Estimated by a model fitted to DFT

{"formula": "film of MgPd(110) on InGaP2(112) [zincblende (110)]", "xc": "surrogate r2SCAN+rVV10", "remark": "this method failed a lab check: work of separation", "work of separation [J/m²]": 1.68}